Learned estimates of DFT results for materials that may not exist (not simulated directly):

1. KTaMoO6 (I-42d): ML-r2SCAN estimated band gap 3.36 eV
2. Ag4CdGe2S7 (Cc), H in an interstitial position: an ML model of the study of a defect (r²SCAN, against HSE06's band edges) (remark: further charges may be stable) defect's formation energy in mid-gap, under the growth that favours it 0.99 eV
3. Zr3MnIr2 (Cmmm): ML-r2SCAN plasma frequency 4.13 eV
4. SnOS (P2/m), O vacancy migration, ion charge: -2, path: the easiest: ML-HSE06 on a learned potential's paths migration barrier 0.99 eV
5. (001) MnRbAs surface (P4/nmm): ML-r2SCAN ionization energy 1.35 eV
6. Pd with Al in solid solution (900 K): ML-r2SCAN free energy of segregation to grain boundaries -0.15 eV
7. a-Te-Sb-Ge (34 at.% Sb and 29 at.% Ge, balance Te): an ML model of a learned potential density 5.74 g/cm³
8. Y4N2S3 (P21/c), (100) surface, from the bulk band edges: ML-r²SCAN+rVV10 ionization energy 5.21 eV